Estimates, from a fitted model

For each compound: ML-estimated total thermal conductivity [W m⁻¹ K⁻¹]; ML-estimated enthalpy of formation [eV per atom]; ML-estimated α_L [×10⁻⁶ K⁻¹]; ML-estimated atomic volume [Å³]
Ca2YBiO6, 2.79, -2.75, 10.0, 13.77
TlB5H2O9, 1.93, -2.17, 21.0, 10.96
Ti0.8Ge1.2O3, 2.74, -2.31, 11.0, 13.20
MgSbSeO, 2.67, -1.43, 14.9, 20.3
Li3ScS1.8Se2.2, 1.99, -1.50, 18.6, 19.54
Ag2SnTe3, 0.57, -0.15, 10.1, 32.1
Pt0.4Pd0.6Se2, 4.78, -0.33, 8.3, 20.4
Be0.14Cd0.86Te, 1.67, -0.49, 6.4, 31.7
Gd3TaS3O4, 1.23, -3.00, 10.3, 16.58
V2ZnS6, 3.20, -0.84, 13.8, 18.46
CaGeP2, 7.3, -0.66, 10.1, 22.4
tetragonal Ge0.85Si0.15O2 (#136), 25.6, -2.14, 5.9, 9.06
Na3Si2I3O13, 1.33, -1.61, 22.5, 13.63
Zr1.12Ir0.98Si0.225Sb0.675, 5.3, -1.01, 8.0, 18.60
ZnGa2SnSe6, 1.51, -0.69, 9.6, 25.8
tetragonal CeOPS2 (#129), 1.49, -1.98, 13.4, 20.5
SrRb3YF8, 1.17, -3.69, 23.6, 19.85
CdAg3Bi3S3Cl8, 0.282, -0.78, 20.4, 24.4
Ag3AsSe4, 0.371, -0.11, 11.7, 24.7
La2.4Gd1.6Si3O12, 2.52, -3.64, 8.4, 12.90
Cu2.86Ag0.14SbSe4, 2.07, -0.22, 9.5, 22.8
RbLaSi2O6, 1.67, -3.26, 12.1, 15.41
rhombohedral ScSbO3 (#167), 4.19, -2.66, 10.0, 14.87
BaNaAs, 1.36, -0.99, 18.9, 30.0
GaCu2Sn, 69, -0.06, 19.3, 16.13
Mn2.7Ge0.3V2O8, 2.75, -2.29, 7.8, 12.24
Mn3NiGa2S4Se6, 1.98, -0.65, 12.7, 21.6
Gd3InO6, 4.43, -3.33, 9.0, 14.84
NdMn2VO6, 2.06, -2.70, 8.6, 12.59
MgTe3P, 1.75, -0.41, 14.6, 29.5
La2Ir2O7, 3.16, -2.30, 8.4, 12.71
KNa2I3, 1.10, -1.55, 42.7, 37.2